Estimates, from a fitted model

Columns: ML-estimated bandgap [eV]; ML-estimated average volume per atom [Å³]; ML-estimated Debye temperature [K]
Pd0.1Ni0.9S: 0.12 14.28 364
ReK$_4$H$_{11}$: 4.65 14.35 265
SnZnNa$_2$Se$_4$: 2.05 25.5 189
In$_2$Cs$_5$Br$_2$Cl$_{13}$: 3.41 31.7 130
Ba2.1Sr0.9Ag2Sn2S8: 2.31 25.5 230
Ga2GeS0.98Se0.02: 1.53 22.1 319
Zn0.12Hg0.88Te: 0.14 32.9 142
NaSr2Nb3O10: 3.45 13.54 460